Estimates for ideal, clean interfaces

[estimated r²SCAN+rVV10] LuIr2 (100) [Fd-3m] on an Y2BiO2 (101) [I4/mmm] substrate: work of separation per unit area = 2.21 J m⁻²
[estimated r²SCAN+rVV10] TiIr3 (100) [Pm-3m] on a TaN (10-11) [P-62m] substrate: work of separation per unit area = 4.38 J m⁻²
[estimated r²SCAN+rVV10] AlO2H (100) [Pnma] on a LiF (100) [Fm-3m] substrate: work of separation per unit area = 0.42 J m⁻²
[estimated r²SCAN+rVV10] F-43m AlAs(110) on Fd-3m Y2Ti2O7(110): work of separation per unit area = 0.94 J m⁻²
[estimated r²SCAN+rVV10] CoGa (110) [Pm-3m] on a TiGe2 (001) [Fddd] substrate: work of separation per unit area = 2.84 J m⁻²
[estimated r²SCAN+rVV10] Fm-3m TiN(100) on Pm-3m Ba3SnO(110): work of separation per unit area = 0.63 J m⁻²
[estimated r²SCAN+rVV10] Pd (111) [Fm-3m] on a Sr2Si (010) [Pnma] substrate (remark: this method failed a lab check: work of separation): work of separation per unit area = 3.17 J m⁻²
[estimated r²SCAN+rVV10] NdS2 (010) [P21/c] on a HfO2 (001) [P42/nmc] substrate: work of separation per unit area = 0.9 J m⁻²
[estimated r²SCAN+rVV10] YNi2 (111) [Fd-3m] on a TmTl (111) [Pm-3m] substrate: work of separation per unit area = 3.1 J m⁻²
[estimated r²SCAN+rVV10] Ba2SnO4 (001) [I4/mmm] on a RbF (100) [Fm-3m] substrate: work of separation per unit area = 0.76 J m⁻²
[estimated r²SCAN+rVV10] Nb5Te4 (110) [I4/m] on a Ba2PbO4 (110) [I4/mmm] substrate (remark: this method failed a lab check: work of separation): work of separation per unit area = 1.92 J m⁻²
[estimated r²SCAN+rVV10] Zr2Si (001) [I4/mcm] on a V3Ge (100) [Pm-3n] substrate: work of separation per unit area = 4.23 J m⁻²
[estimated r²SCAN+rVV10] Sb (0001) [R-3m] on a TiSi2 (111) [Fddd] substrate: work of separation per unit area = 0.75 J m⁻²
[estimated r²SCAN+rVV10] NaLuS2 (10-14) [R-3m] on an AlInP2 (001) [P-4m2] [zincblende (100)] substrate: work of separation per unit area = 0.93 J m⁻²
[estimated r²SCAN+rVV10] NbRh3 (100) [Pm-3m] on a CaTiO3 (100) [Pnma] substrate (remark: this method failed a lab check: work of separation): work of separation per unit area = 1.98 J m⁻²
[estimated r²SCAN+rVV10] YSi (010) [Cmcm] on a La2O2Te (102) [I4/mmm] substrate (remark: this method failed a lab check: work of separation): work of separation per unit area = 1.2 J m⁻²